# ML estimates for known or invented materials (not calculations)

Q: What does ML-HSE06 hybrid DFT give for the (01-2) surface of Cs9Ti3Cu6TeH21Cl7 (P1) (from the bulk band edges)?
A: The VBM depth below vacuum is 3.85 eV.